Output of a DFT surrogate for known or invented materials (not first-principles results)

crystal & space group & system & theory & remark & result \\
\hline
Ti$_5$Co$_3$Cu$_2$Te$_4$S$_{10}$ & P$\bar{4}$3m & - & ML-r2SCAN meta-GGA & - & ΔE$_f$ -0.93 eV per atom \\
C12H11IO & P-1 & - & ML-r2SCAN+rVV10 & - & electron effective mass m* 5.3 m_e \\
LiCl(100)/Na$_2$Te(110) heterojunction & - & - & ML-r2SCAN+rVV10 with HSE06 band edges & - & valence band offset E$_v$(LiCl) − E$_v$(Na$_2$Te) -2.93 eV \\
BaAu$_2$SnSe$_3$S & P1 & - & ML-r2SCAN meta-GGA & - & bulk modulus 26.8 GPa \\
Cd(0001)/1L α-In$_2$Se$_3$ (tetrahedral In down) junction & - & - & ML-r2SCAN+rVV10 & - & unrelaxed work of adhesion 0.36 J/m2 \\
LaIr$_5$–AlSb(001) interface & - & - & ML-r2SCAN meta-GGA & - & interfacial energy γ -0.70 J/m2 \\
MgZn4Be3Te8 & P-4 & - & ML-r2SCAN+rVV10 & - & ΔE$_f$ -0.54 eV per atom \\
YSi2O6(IO3) & Pbcm & - & ML-HSE06 hybrid DFT & - & predicted band gap E$_g$ 4.38 eV \\
CaCuZn & Pnma & - & ML-r2SCAN meta-GGA & - & bulk modulus 58 GPa \\
YPb$_2$–GaN(0001) interface & - & - & ML-r2SCAN with HSE06 band edges & this method failed a lab check & n-SBH 1.00 eV \\
Cs$_5$BrF$_4$ & I4/m & - & ML-HSE06 hybrid DFT & - & predicted band gap E$_g$ 6.22 eV \\
Hf5C4Bi3 & C2/m & (10-1) surface & ML-r2SCAN meta-GGA & - & work function Φ 3.90 eV \\
MoSnO$_3$ & R$\bar{3}$ & (10$\bar{1}$1) surface plane & ML-r2SCAN meta-GGA & - & valence band maximum below the vacuum level 4.71 eV \\
BaAlSnH & P3m1 & at 300 K & ML-r2SCAN meta-GGA & - & isotopically pure κ$_{ph}$ 8.1 W/m·K \\
amorphous Ge37Ga10Se53 & - & - & ML-HSE06 hybrid DFT & a learned potential made the glass & predicted band gap excluding tail states 2.00 eV \\
amorphous Al55Se33Ti12 oxide & - & - & ML-r2SCAN meta-GGA & a learned potential made the glass & ΔE$_f$ -2.58 eV per atom \\